Estimates, from a fitted model

For each compound: ML-estimated formation energy [eV/atom]; ML-estimated melting point [K]
I3N 0.35, 310
TlFe7Pt3 -0.10, 1500
NaAs3 -0.19, 690
magnesium selenate (MgSeO4) -1.67, 1200
hafnium diarsenide (HfAs2) -0.85, 1800
Cs3InRh2O6 -1.42, 1300
Tl2Hg2Se5 -0.24, 750
MgGe2Cu -0.13, 790
Au7S12 0.00, 780
HgAs2 0.02, 740
rhombohedral PrOF -4.15, 2300
antimony pentafluoride (SbF5) -2.26, 370
Ca3Ge2 -0.68, 1500
DyAlTe2 -1.11, 1500
BSb0.1P0.9 -0.46, 2100
PPd -0.49, 1200
La2Mn13N5 -0.51, 1600
Ca2Yb3Cr3Cu2O13 -2.72, 1900
CaFe(GeO3)2 -2.22, 1500
Cu2B2O2 -1.13, 1100
Zn5Cd8 -0.01, 580
SAl6 -0.25, 1100
Mg3Ni2B -0.25, 1200
La3Fe2AsO5 -2.69, 1900